SmTm7In4S16 [P-4] / ML-HSE06 hybrid DFT (remark: 4f levels left out) / estimated band gap 1.53 eV
ScCu4PdPt14Rh2 [R-3m, #166] / ML-r2SCAN meta-GGA / G 87 GPa
rhombohedral GST124(0001)/cubic calcium oxide (100) junction / ML-r2SCAN+rVV10 with HSE06 band edges / valence band offset (GeSb2Te4 relative to CaO) 0.97 eV
scandium niobate [I41md, #109] / ML-HSE06 hybrid DFT / ion-clamped dielectric constant 4.82